ML-r2SCAN+rVV10 gives Pm-3m PrMg(100) on R-3m KYS<sub>2</sub>(0001), coincidence cell 2 (remark: this method failed a lab check) a W<sub>sep</sub> of 0.3 J/m2.
ML-r2SCAN predicts that RaCuNbS4 in I-4 has a modulus of rigidity of 12 GPa.
ML-r2SCAN+U predicts that CsVP<sub>2</sub>O<sub>7</sub> in P2<sub>1</sub>/c, #14 has an E<sub>form</sub> of -2.6 eV/atom.
ML-r2SCAN gives Tl and O on each other's sites in Na2TlVO4 in I-42m (charge: 0) a total energy change on exchanging the positions of two nearby atoms of 4.9 eV.
an ML model of the study of adsorption in HSE06 (starting from r2SCAN's structures) predicts that the (0 0 1) surface plane of Pt<sub>5</sub>Sb<sub>2</sub> in Cmcm, #63 has a ΔE<sub>ads</sub>(CO) at the HSE06 level of -1.5 eV.
ML-r2SCAN+U gives the (110) surface of CaBiRhO4 in I4mm a surface energy per unit area of 1.1 J/m2.
ML-r2SCAN gives MgSi3Pd4 in I4/mmm an ω<sub>p</sub> of 5.8 eV.
ML-r2SCAN+rVV10 gives amorphous Hf59Si28Y13 oxide (remark: a learned potential made the glass) a Young's modulus (Y) of 117 GPa.
ML-r2SCAN+rVV10 with HSE06 band edges predicts that R32 Ni3S2(10-11) on Pbcn AlTaO4(010) (remark: this method failed a lab check) has a Schottky barrier to the conduction band of 1.8 eV.
ML-r2SCAN gives amorphous Si67Al23B10 oxide (remark: a learned potential made the glass) a static dielectric constant of 4.3.
ML-r2SCAN gives MgNiRh<sub>4</sub>Ga<sub>2</sub> in P4/mmm, #123 an ω<sub>p</sub> of 3.8 eV.
ML-HSE06 gives LiTlBiCl<sub>5</sub> in C2/c, #15 an estimated bandgap of 4.1 eV.